Estimates, from a fitted model

# ML-estimated band-gap energy [eV]; ML-estimated mean atomic volume [Å^3]
EuZr2(SN)2 (C2/c, no. 15) is 1.42 17.05
CsIn0.57W1.43O6 is 4.31 18.74
In1.96Ga0.04BP3O12 is 5.39 12.39
SrYAgTe3 is 1.52 30.4
Nd2CIN3 (Cmmm, no. 65) is 2.84 19.91
BaTaO2P is 1.06 17.16
OZn(GeS2)2 is 3.39 22.3
MoSe1.78Te0.22 is 1.43 20.6
In2Bi2.76Mo0.24Se7I is 1.22 28.3
K2ZrF3Se9 is 1.87 25.3
Ga1.94Mg0.97Ni0.1O4 is 4.80 10.22
Cs2Si3ZnTe8 is 1.71 36.1
AgIn0.9Al0.1Te2 is 1.11 32.4
FeAs2O6 is 2.29 10.10
Te0.94W0.06O2 is 3.41 14.66
GdCoO3 is 1.27 10.54